Output of a DFT surrogate for known or invented materials (not simulated directly):

At the ML-DFT-r2SCAN level, Ti7 Zn1 (I4/mmm) shows a plasma frequency ωp of 2.32 eV.